Rough figures, taken from calculations and perturbed at random.

For a boron-site vacancy in cubic boron monoarsenide, approximate DFT (r2SCAN) gives the (-/0) charge transition level above the VBM as 0.33 eV.
Evaluating the Eb (energy released on pairing) for S_{P}^{+} + Sn_{In}^{+} + 2 e⁻ → (S_{P}–Sn_{In})^{0} for a sulfur–tin defect pair (S_{P}–Sn_{In}) in zinc blende indium monophosphide with approximate hybrid DFT (HSE06) gives about -0.2 eV.
The migration barrier in all three dimensions for He migration by the interstitial mechanism in GaP (F-43m, zinc-blende, charge 0), according to approximate DFT (r2SCAN), is 1.46 eV.
For reference, the approximate hybrid DFT (HSE06) metastable (2+/3+) charge transition level below the CBM for C on O's site next to Ta on Hf's site in HfZrO4 (Pc, an ordered alloy) is about 2.31 eV.
The approximate HSE06 + spin-orbit coupling data give the energy change on segregation from the bulk for C for Si in plane 1 (site 3, with 3 Co and 2 Si as neighbours) at a contact of amorphous Co0.50Si0.50 on Si, sample 4 as about 0.5 eV.
What does approximate hybrid DFT (HSE06) give for the interface segregation energy with respect to a bulk-like site in Si0.25Ge0.75 of B_Ge or B_Si at the Ge/Si0.25Ge0.75(001) heterointerface (sheet concentration of 1.59×10¹⁴ atoms/cm²) (remark: the alloy is an ordered stand-in)? -0.1 eV.
In the case of a film of fcc Al (100) on tetragonal AgYTe2 (001) (remark: this method failed a lab check: a barrier's change between two metals on one substrate), the EF − Ev at the interface from approximate r²SCAN+rVV10 with HSE06 band edges is about 1.2 eV.
Q: What is the approximate hybrid DFT (HSE06) interface segregation energy with respect to a bulk-like site in Si0.5Ge0.5 for carbon substituted for germanium or silicon at the interface of Si0.5Ge0.5 grown on Si(111) (sheet concentration of 1.95×10¹⁴ atoms/cm²) (remark: the alloy is an ordered stand-in)? A: -0.2 eV.
The approximate hybrid DFT (HSE06) functional places the interface segregation energy E_seg with respect to bulk Si for F as an interstitial at the interface of Si on Si0.75Ge0.25(001) (1.66×10¹⁴ per cm²) (remark: the alloy is an ordered stand-in) at about 0.03 eV.
The approximate r²SCAN+rVV10 with HSE06 band edges value of the conduction band offset of the top layer with respect to the bottom layer for SrFI on BiTeCl is about 3.20 eV.
For a system consisting of a titanium-site vacancy in anatase titanium(IV) oxide (I41/amd, #141), the approximate hybrid DFT (HSE06) metastable (4-/3-) charge transition level below the CBM is 2.20 eV.
For GaSb/In0.75Al0.25As0.5625Sb0.4375 on GaSb(001), we find the approximate HSE06 + spin-orbit coupling conduction band offset of the second layer with respect to the first layer to be -0.38 eV.
In this work, the EF − Ev at the interface for a Pd2B/Si (001) Schottky junction (remark: this method failed its lab check) at the approximate r²SCAN with HSE06 band edges level is about 0.24 eV.
According to approximate DFT (r2SCAN), the impurity energy difference (AlAs bulk minus GaAs bulk) for substitutional N on the As site at the AlAs/GaAs(001) interface (sheet concentration of 1.56×10¹⁴ atoms/cm²) equals -1.2 eV.
In the approximate r²SCAN (VASP, relaxed, k points: 4, spin orbit: False) description of a-Ti0.50(Si,Ge)0.50/Si0.5Ge0.5 interface model 22 with As_Ge in plane 5 (site 3, first shell of 2 Ge and 2 Si), the energy change on segregation from the bulk is -0.20 eV.
What does approximate r²SCAN (VASP, on a learned potential's structure, cutoff ev: 450, mesh ang: 32, semicore: True) give for the segregation energy per defect of the Mo Σ3(111) GB with interstitial C at site 1? about -2.0 eV.
For the (0/+) charge transition level below the CBM for a hafnium–magnesium defect pair (Hf_{Al}–Mg_{Al}) in w-aluminium nitride, the approximate hybrid DFT (HSE06) value is 5.6 eV.
